# Approximate values from a learned model (not first-principles results)

We ran ML-r2SCAN+rVV10 with HSE06 band edges on cubic tin(111) on a terbium oxyselenide (103) [I4/mmm] substrate (remark: this method failed a lab check; 4f levels left out) and found that its n-type Schottky barrier is 1.2 eV.
When monoclinic molybdenum dioxide (100) on a cubic YNiSb(110) substrate is calculated with ML-r2SCAN+rVV10 with HSE06 band edges (remark: this method failed a lab check), the n-type Schottky barrier is 0.3 eV.
We ran ML-r2SCAN+rVV10 with HSE06 band edges on Imm2 Cu2GeTe3(010) on Pca21 HfO2(100) (remark: this method failed a lab check) and found that its n-type Schottky barrier is 2.0 eV.
When cubic tantalum(110) on an orthorhombic barium carbonate (001) substrate is calculated with ML-r2SCAN+rVV10 with HSE06 band edges (remark: this method failed a lab check), the n-type Schottky barrier is 1.4 eV.
We ran ML-r2SCAN+rVV10 with HSE06 band edges on orthorhombic copper germanium telluride (010) on a cubic germanium telluride (111) substrate (remark: this method failed a lab check) and found that its n-type Schottky barrier is 0.5 eV.
We ran ML-r2SCAN+rVV10 with HSE06 band edges on tetragonal niobium arsenide (101) on a tetragonal thulium oxyiodide (001) substrate (remark: this method failed a lab check; 4f levels left out) and found that its n-type Schottky barrier is 1.2 eV.
When cubic trimolybdenum silicide (111) on a rhombohedral GST124(0001) substrate is calculated with ML-r2SCAN+rVV10 with HSE06 band edges (remark: this method failed a lab check), the n-type Schottky barrier is 0.1 eV.
When hexagonal tungsten mononitride (10-10) on an orthorhombic antimony trisulfide (100) substrate is calculated with ML-r2SCAN+rVV10 with HSE06 band edges (remark: this method failed a lab check), the n-type Schottky barrier is 0.6 eV.
We ran ML-r2SCAN+rVV10 with HSE06 band edges on cubic TiIr3(100) on an orthorhombic barium chloride (100) substrate (remark: this method failed a lab check) and found that its n-type Schottky barrier is 2.4 eV.
We ran ML-r2SCAN+rVV10 with HSE06 band edges on cubic niobium(110) on a rhombohedral neodymium aluminate (11-20) substrate, fit 3 (remark: this method failed a lab check; 4f levels left out) and found that its n-type Schottky barrier is 1.3 eV.
We ran ML-r2SCAN+rVV10 with HSE06 band edges on hexagonal rhenium(0001) on a monoclinic lanthanum oxyorthosilicate (10-1) substrate (remark: this method failed a lab check) and found that its n-type Schottky barrier is 2.5 eV.
We ran ML-r2SCAN+rVV10 with HSE06 band edges on tetragonal tin(110) on a cubic holmium oxide (100) substrate (remark: this method failed a lab check; 4f levels left out) and found that its n-type Schottky barrier is 1.9 eV.
When tetragonal tantalum tetratelluride (110) on a tetragonal lead fluorobromide (001) substrate is calculated with ML-r2SCAN+rVV10 with HSE06 band edges (remark: this method failed a lab check), the n-type Schottky barrier is 0.2 eV.
When cubic gold(111) on a cubic rubidium sulfide (111) substrate is calculated with ML-r2SCAN+rVV10 with HSE06 band edges (remark: this method failed a lab check), the n-type Schottky barrier is 2.3 eV.
We ran ML-r2SCAN+rVV10 with HSE06 band edges on tetragonal NbPd3(001) on a cubic cadmium sulfide (100) substrate (remark: this method failed a lab check) and found that its n-type Schottky barrier is 0.7 eV.
When cubic LaPb3(111) on a hexagonal Al5C3N(0001) substrate is calculated with ML-r2SCAN+rVV10 with HSE06 band edges (remark: this method failed a lab check), the n-type Schottky barrier is 0.6 eV.
We ran ML-r2SCAN+rVV10 with HSE06 band edges on cubic lanthanum antimonide (100) on a rhombohedral IGZO(11-20) substrate (remark: this method failed a lab check) and found that its n-type Schottky barrier is 0.0 eV.
When P63/mmc Co(10-10) on I-42m Cu2ZnSiTe4(001) is calculated with ML-r2SCAN+rVV10 with HSE06 band edges (remark: this method failed a lab check), the n-type Schottky barrier is 0.5 eV.
We ran ML-r2SCAN+rVV10 with HSE06 band edges on hexagonal tantalum diboride (10-11) on a trigonal germanium dioxide (10-10) substrate (remark: this method failed a lab check) and found that its n-type Schottky barrier is 1.4 eV.
When cubic cobalt monosilicide (100) on a cubic boron nitride (100) substrate, fit 2 is calculated with ML-r2SCAN+rVV10 with HSE06 band edges (remark: this method failed a lab check), the n-type Schottky barrier is 3.6 eV.
We ran ML-r2SCAN+rVV10 with HSE06 band edges on I4/mmm TiH2(101) on P-4m2 CdZnTe2(112) [zincblende (110)] (remark: this method failed a lab check) and found that its n-type Schottky barrier is 0.4 eV.
We ran ML-r2SCAN+rVV10 with HSE06 band edges on rhombohedral Bi3Se4(0001) on a cubic zinc sulfide (110) substrate (remark: this method failed a lab check) and found that its n-type Schottky barrier is 1.6 eV.
We ran ML-r2SCAN+rVV10 with HSE06 band edges on hexagonal magnesium(0001) on an orthorhombic Cu2CdSiSe4(010) substrate (remark: this method failed a lab check) and found that its n-type Schottky barrier is 0.2 eV.
We ran ML-r2SCAN+rVV10 with HSE06 band edges on P42/mnm MoO2(101) on Fd-3m CoCr2O4(111) (remark: this method failed a lab check) and found that its n-type Schottky barrier is 1.9 eV.